Estimates only: a machine-learned model predicted what each named method would give, and no value below is a calculation or measurement. Some random noise has been added.

ML-predicted HSE06 | Ta at an interstitial site as a nearest neighbour of an interstitial Fe atom in CeO2 (Fm-3m) (remark: all defects neutral) | defect-pair binding energy | 0.41 eV
The value we adopt for the ML-predicted HSE06 binding energy (energy released when two neutral defects form a neutral pair) of an extra W atom between lattice sites as a nearest neighbour of substitutional N on the As site in zinc-blende AlAs is 0.14 eV.
Our ML-predicted HSE06 estimate of the defect-pair binding energy for Ti at an interstitial site in the first coordination shell of a single F interstitial in hexagonal La2O3 (remark: all defects neutral) is 4.1 eV.
In the case of the Bi_Se substitutional defect directly beside N substituting for Se in bulk 2H-WSe2, the binding energy (drop in energy from two distant neutral defects to one neutral pair) from ML-predicted HSE06 is 0.63 eV.
The predicted pair binding energy for bulk hexagonal BN containing an extra Ag atom between lattice sites and a single Mn atom replacing B as nearest neighbours (remark: all defects neutral), using ML-predicted HSE06, is about 2.0 eV.
The predicted association energy (energy released on pairing, with all species neutral) for the Bi-on-Se substitution as a nearest neighbour of a single vanadium adatom in monolayer MoSe2, using ML-predicted HSE06, is 1.71 eV.
As for one Al atom in an interstitial position in the first coordination shell of the Li_Mo substitutional defect in bulk 2H-MoS2, the binding energy (energy released when two neutral defects form a neutral pair) with ML-predicted HSE06 comes out at 2.9 eV.
With the ML-predicted HSE06 functional, the binding energy for the nearest-neighbour pair of the Mo-on-Ga substitution and an interstitial H atom in β-Ga2O3 (remark: all defects neutral) works out to 0.01 eV.
If you need the neutral-pair binding energy (positive when the pair is more stable than its separate neutral parts) for Sb occupying one Al site and Sb substituting for O side by side in θ-Al2O3, ML-predicted HSE06 gives 4.54 eV.
The ML-predicted HSE06 result for the pair dissociation energy (energy needed to split the neutral pair into isolated neutral defects) of a single Cl atom replacing O paired with interstitial Na at nearest-neighbour distance in β-Ga2O3 is -0.48 eV.
In the ML-predicted HSE06 description of a complex of N on the O sublattice and the S-on-O substitution at nearest-neighbour separation in In2O3 (Ia-3), the pair binding energy (energy of the isolated neutral defects minus that of the neutral pair) is 0.09 eV.
Note that the ML-predicted HSE06 pairwise binding energy for the nearest-neighbour configuration of interstitial W and a single H interstitial in quartz-type GeO2 (remark: all defects neutral) is 1.0 eV.
For the neutral complex binding energy for the nearest-neighbour configuration of one C atom in place of a host Mo atom and the Bi_S substitutional defect in monolayer MoS2, the ML-predicted HSE06 value is 1.62 eV.
